Calculated results with some random noise added

β-Ga2O3, +1 state of Li atom at an interstitial site
functional: approximate r2SCAN
activation energy for migration (along [0 1 0]): 0.72 eV

Y2O3, Cu interstitial in the +1 charge state, bixbyite
functional: approximate r2SCAN
remark: The test that the top is a first-order saddle didn't settle
kinetic barrier to long-range diffusion (in all three dimensions): 0.97 eV

germanium, interstitial Ti atom with charge +2, unpaired electrons: 2
functional: approximate r2SCAN
migration barrier (in all three dimensions): 0.6 eV

TaC (space group Fm-3m), Re migration by the vacancy mechanism, rock-salt, on Ta's site, paired with a vacancy of Ta
functional: approximate r2SCAN
remark: The lowest form has the vacancy as far from the guest as the definition allows, so they may repel, and be kept together only by the definition
migration barrier (in all three dimensions): 5.05 eV

Si, Si-site N with an adjacent Si vacancy carrying total charge -1, diamond-cubic, unpaired electrons: 2
functional: approximate r2SCAN
kinetic barrier to long-range diffusion (in all three dimensions): 3.13 eV

θ-Al2O3, Y on the Al site paired with a Al vacancy with charge -3
functional: approximate r2SCAN
migration enthalpy (along [0 1 0]): 3.39 eV

fcc Al, diffusing N interstitials
functional: approximate r2SCAN
migration barrier (in all three dimensions): 0.78 eV

InGaAs2, P interstitial in charge state +1, ordered zinc-blende
functional: approximate r2SCAN
migration barrier (within the (0 0 1) plane): 0.07 eV

Ag (space group Fm-3m), diffusing F interstitials, fcc
functional: approximate r2SCAN
migration barrier (in all three dimensions): 0.07 eV

Sc2O3, Br_i(+1), bixbyite
functional: approximate r2SCAN
migration barrier (in all three dimensions): 1.98 eV

Mo (space group Im-3m), diffusing F interstitials, bcc
functional: approximate r2SCAN
migration barrier (in all three dimensions): 0.26 eV

AlN, interstitial Ni atom [0], wurtzite
functional: approximate HSE06
migration barrier (within the (0 0 1) plane): 1.38 eV